* tetragonal Li6Nb12PbO35 (#88): ML-r2SCAN electronic permittivity by r2SCAN 5.30
* tetragonal SrMg3SiN4 (#88): ML-HSE06 electronic permittivity 4.55